K$_{2}$LiPSe$_{4}$ (Fddd) was studied in ML-r²SCAN+rVV10, where its hole effective mass equals 1.53 m0. Within ML-r²SCAN+U, BaBi$_{4}$Co$_{5}$O$_{15}$ (P1) is found to have a hole effective mass of 3.5 m0. CsScCdSe3 (P-1) was studied in ML-r²SCAN+rVV10, where its hole effective mass equals 0.94 m0. Cs$_{2}$Mn$_{3}$Br$_{8}$ (C2/m) was studied in ML-r²SCAN+U+rVV10, where its hole effective mass equals 8.0 m0. Within ML-r²SCAN+rVV10, CsK$_{3}$H$_{4}$ (I4/mmm) is found to have a hole effective mass of 1.14 m0. Within ML-r²SCAN, GeAg(CO$_{3}$)$_{2}$ (P1) is found to have a hole effective mass of 5.4 m0. Within ML-r²SCAN+U, ZnMnTeO$_{6}$ (P4$_{2}$nm) is found to have a hole effective mass of 2.57 m0. CoLa$_{7}$I$_{12}$ (P$\bar{1}$) was studied in ML-r²SCAN+rVV10, where its hole effective mass equals 3.6 m0.